Estimates, from a fitted model

Each compound, then its ML-estimated thermal conductivity k [W/(m K)]
Br10Cu4K4O 0.64
In5S8Tl 1.04
As2C3FNO6Zr 2.42
NaSe2Tl 0.69
GePbS2 0.84
BaBiFS3Sr 0.78
Ni3P2 20.2
Nb2CoS6 6.9
BaLi3CeBi2P8 1.32
K4Sc3Te16 1.68
Ca2.18Sr0.7Fe0.09Mn0.03Al2Si3O12 5.2
AsF6H6N2P4Y 1.32
Tm0.6Y1.4O3 7.5
BaF3Rb 1.89
As2O8W 4.57
Cs2Se4W 0.74